At the ML-r2SCAN level, tetragonal LaScCuBi8 (space group I4mm) shows an interband ε2 (0.5 eV) of 107.
At the ML-r2SCAN level, orthorhombic TiCu3Si3 (space group Pmn2_1) shows an interband ε2 (0.5 eV) of 46.
According to ML-r2SCAN, monoclinic Lu2Zn4Ag2PRh3 (space group C2/m) has an interband ε2 (0.5 eV) of 71.
At the ML-r2SCAN level, rhombohedral Pt2ZnSn4 (space group R-3m) shows an interband ε2 (0.5 eV) of 67.